Calculated results with some random noise added

With approximate r2SCAN, we obtain for diffusing C interstitials in the +4 charge state in HfO2 (Pca21) (polar orthorhombic) a migration barrier (along [0 0 1]) of 0.85 eV.